Surrogate-model predictions

Within surrogate HSE06, a W_Zr substitution paired with a H_i interstitial in baddeleyite (ZrO2) is found to have an energy lowering upon pairing, W_Zr(0) + H_i(-1) → W_Zr–H_i(-1) of 0.2 eV. Ag on Ge's site next to Si on Ge's site in germanium was studied in ML-HSE06 (remark: shallow levels aren't counted), where its thermodynamic charge transition level (0/-1) from the valence band equals 0.15 eV. Within ML-estimated HSE06, Nb on Sn's site next to interstitial N in rutile SnO2 is found to have a binding energy (positive if they attract) (between neutral defects) of 1.65 eV. Co interstitial in the 0 charge state in GaN (wurtzite) was studied in ML-estimated r2SCAN, where its migration energy equals 0.74 eV. The 1NN complex of interstitial Na with an extra O atom between lattice sites in α-quartz SiO2 was studied in estimated HSE06 (remark: shallow levels aren't counted), where its (0/-1) level measured from the valence band maximum equals 3.26 eV. Within ML-estimated HSE06, the nearest-neighbour pair of substitutional Zn on the Zr site and one Ga atom in place of a host Hf atom in Hf0.5Zr0.5O2 in hafnia's polar orthorhombic form, with Hf and Zr in alternate (001) planes (remark: shallow levels aren't counted) is found to have a E(-3/-5) − E_VBM of 5.53 eV. Within estimated HSE06, W on interstitial sites [0] in zinc-blende GaAs is found to have a rate-limiting migration barrier of 1.35 eV. Within ML-HSE06, a single Ni atom replacing Si adjacent to one Na atom in an interstitial position in 4H-SiC is found to have a binding energy of the pair in charge state -1 of 1.4 eV. A single Sb atom replacing Sn and an extra Cr atom between lattice sites side by side in litharge-type SnO was studied in ML-estimated HSE06, where its binding energy (positive if they attract) (Sb_Sn(+1) + Cr_i(0) → Sb_Sn–Cr_i(+1)) equals 0.14 eV. The +1 state of Br interstitial in ZnS (zinc-blende) was studied in ML-r2SCAN, where its long-range migration barrier equals 0.67 eV. Substitutional Al on the Mo site directly beside C substituting for S in 2H-MoS2 (P63/mmc) was studied in ML-estimated HSE06, where its Fermi-level-dependent binding energy at the conduction band's bottom equals -0.65 eV. Within ML-predicted HSE06, a single Se atom replacing O and one Li atom in an interstitial position on neighbouring sites in wurtzite ZnO is found to have a neutral complex dissociation energy of 0.16 eV. An yttrium atom occupying an indium site paired with an extra, interstitial beryllium atom in InGaZnO4 (P2/m) (an ordered alloy) was studied in ML-predicted HSE06, where its binding energy (positive if they attract) (Y_In(0) + Be_i(+2) → Y_In–Be_i(+2)) equals 0.16 eV. A nearest-neighbor pair of Zr replacing a B atom and substitutional Zr on the B sublattice in c-BN was studied in ML-predicted HSE06, where its binding energy of the complex formed via Zr_B(+1) + Zr_B(+1) → Zr_B–Zr_B(+2) equals -0.4 eV. Migration of interstitial Ni in SrTiO3 (I4/mcm) (tetragonal, charge +2) was studied in ML-estimated r2SCAN, where its long-range migration barrier equals 2.06 eV. Within ML-HSE06, Mg on the Al site paired with a Be atom at an interstitial site in α-Al2O3 is found to have a complex binding energy, Mg_Al(-1) + Be_i(+2) → Mg_Al–Be_i(+1) of 1.21 eV.